README: all listed values are machine-learned estimates of what the stated method would give and should not be cited as calculations or measurements. Some random noise has been added.

Evaluating the interfacial work of separation (both surfaces relaxed, impurity retained by the one that binds it more strongly) for an interface holding 6.5 atoms/nm² of Cl between Sb(0001) and ZrO2-ended BaZrO3(001) (cubic perovskite structure) (remark: not checked against measurements) with surrogate r2SCAN gives about 0.38 J/m2.
For Bi at a site normally held by Ge directly beside substitutional Ru on the Si site in SiGe (F-43m), the binding energy (energy released when two neutral defects form a neutral pair) at the surrogate HSE06 level of theory is 1.5 eV.
We report the surrogate r2SCAN segregation energy (minimum dopant energy over interface sites minus its energy within the semiconductor) for a single S interstitial located at the Si(110)/TiIr (relaxed from COD 1523519) boundary (remark: an idealized interface) as -1.53 eV.
The defect-defect binding energy for a single W interstitial paired with interstitial Cl at nearest-neighbour distance in germanium (remark: all defects neutral), according to surrogate HSE06, is 0.2 eV.
Evaluating the segregation energy (minimum dopant energy over interface sites minus its energy within the semiconductor) for one W atom in an interstitial position located at the Si(001)/amorphous In0.9P0.1O1.6 boundary (remark: an idealized interface; a learned potential made the glass) with surrogate r2SCAN gives about -0.4 eV.
We report the surrogate r2SCAN interface segregation energy (lowest-energy interface site minus semiconductor bulk site) for one F atom in an interstitial position sitting between the Lu5Si3 (relaxed from COD 7222809) film and the Si(001) surface (remark: an idealized interface) as -1.1 eV.
Within the surrogate r2SCAN approximation, the interface segregation energy (lowest-energy interface site minus semiconductor bulk site) for the B interstitial at the TiSb (relaxed from COD 1531830)/SiGe(001) interface (remark: an idealized interface) takes the value -2.8 eV.
Modelling rock salt-type TiC(001) covered first with Ti at 1.17 monolayer coverage and then with Sr(001) (remark: not checked against measurements) with surrogate r2SCAN, one finds that the relaxed adhesion energy (work per area to split the interface, minimized over which surface keeps the impurity) is about 1.4 J/m2.
Turning to Pd(111) deposited over 6.2 N atoms per square nanometre on HfO2(111) (baddeleyite structure) (remark: this method failed a lab check: a work of adhesion's change between two substrates), the surrogate r2SCAN+rVV10 relaxed work of separation (cost per unit area of detaching the film, with the impurity on the more favourable face) amounts to about 0.9 J/m2.
We report the surrogate r2SCAN+rVV10 relaxed adhesion energy (work per area to split the interface, minimized over which surface keeps the impurity) for Fe(110) on MgSiN2(100) (β-NaFeO2 structure) with 0.64 ML of N between them (remark: this method failed its lab check) as 1.9 J/m².
Note on the Rh(111)/Si3N4(0001) (α-silicon nitride structure) boundary decorated with Cl at a dose of 7.7e14 cm^-2 (remark: not checked against measurements): relaxed interfacial work of separation with surrogate r2SCAN is about 0.0 J/m².
Our surrogate r2SCAN estimate of the interfacial segregation energy for the Mo interstitial at the interface of Ti2AlC on SiGe(001) (remark: an idealized interface) is -2.9 eV.
